TiMn4Ge3BOs3 (P6/mmm) was studied in ML-DFT (r2SCAN), where its estimated E_gap equals 0.00 eV.

Zr4InSnN2 (No. 187) was studied in ML-DFT (r2SCAN), where its enthalpy of formation equals -1.22 eV atom⁻¹.

Within ML-DFT (r2SCAN), a W3Ru electrode on a-SiO2 (remark: a learned potential made the glass) is found to have an unrelaxed W_ad of 1.52 J m-2.

The (10-11) surface of Cr3(O2)4 (No. 148) was studied in ML-DFT (r2SCAN), where its ΔE_H2O* (r2SCAN) equals -0.75 eV.

The (110) surface of vanadium(III) oxyhydroxide (VO(OH)) (No. 31) was studied in ML-r²SCAN+U, where its surface energy equals 1.04 J m-2.

Within ML-r²SCAN+rVV10, C8H20F4O4Te (No. 4) (300 K) is found to have a k_L (no isotope scattering) of 0.91 W m⁻¹ K⁻¹.

Within ML-DFT (r2SCAN), Ru3Tc on amorphous ZrO2 with 7 O/nm² between them (remark: a learned potential made the glass) is found to have an unrelaxed W_ad of 2.24 J m-2.

Within ML-r²SCAN+rVV10 with HSE06 band edges, R-3m PdCoO2(01-15) on Fm-3m MgO(100) (remark: this method failed a lab check) is found to have an electron Schottky barrier of 3.82 eV.